Estimates, from a fitted model

compound | ML-estimated rigidity [GPa]
Ti3Si0.1Sn0.9C2: 118
BeVRe: 128
InBMo: 97
ZrSe4: 17.5
indium(III) chloride: 7.8
Zr2.1Ni2Sn0.9: 66
Tb0.8Nd0.2: 19.9
YCuGe: 53
Li3ErSe3 (No. 176): 25.8
Cr2GeZn: 59
S2N2O9: 10.2
MgCl0.5F1.5: 40.8
Ba2N29 (No. 8): 6.4
GaAs2 (No. 92): 33.9
K2Mg3H6S3O16: 31.4
NaDyV2SO9: 41.3